Calculated results with some random noise added

[approximate HSE06] monoclinic HfO2, one Zr atom in place of a host Hf atom directly beside one S atom in place of a host O atom: +4/+2 level relative to the VBM = 0.92 eV
[approximate HSE06] β-Ga2O3, 1NN complex of the Sn-on-Ga substitution with Ge occupying one Ga site (remark: at or just beyond a band edge in HSE06): (+2/0) level measured from the valence band maximum = 4.1 eV
[approximate HSE06] α-Al2O3, nearest-neighbour pair of the F-on-O substitution and Mg on the Al sublattice: transition level above valence band (+1/0) = 0.31 eV
[approximate HSE06] Hf0.5Zr0.5O2 in hafnia's polar orthorhombic form, with Hf and Zr in alternate (001) planes, Si substituting for Hf: transition level above valence band (0/-1) = 5.15 eV
[approximate HSE06] silicon, nearest-neighbour pair of one C atom in place of a host Si atom and one Na atom in an interstitial position (remark: the host may rearrange around C_Si–Na_i(-1)): thermodynamic +1/-1 level above the valence band = 1.12 eV
[approximate HSE06] wurtzite GaN, complex of Ca replacing a Ga atom and Ca replacing a Ga atom: ε(-1/-2) above the valence band maximum = 0.74 eV
[approximate HSE06] alpha-quartz SiO2, C substituting for Si and one S atom in place of a host O atom on neighbouring sites (remark: C_Si–S_O(-2) can rearrange into a lower defect; some electrons of C_Si–S_O(-2) may be the host's own; C_Si–S_O can rearrange into a lower defect; the host may rearrange around C_Si–S_O(-2)): location of ε(-1/-2) above the valence band edge = 7.4 eV